Estimates for ideal, clean interfaces

1. HoTl(100) on top of RbN3(100): ML-r²SCAN+rVV10 (remark: this method failed a lab check: work of separation) W_sep 1.18 J/m^2
2. Ba2ZrO4(001) on top of AlInP2(100) [zincblende (110)]: ML-r²SCAN+rVV10 W_sep 0.83 J/m^2
3. Ni3C(10-14) on top of Sc3InN(100): ML-r²SCAN+rVV10 W_sep 3.76 J/m^2
4. Fm-3m La(111) on I4/mcm TiSb2(110): ML-r²SCAN+rVV10 W_sep 2.35 J/m^2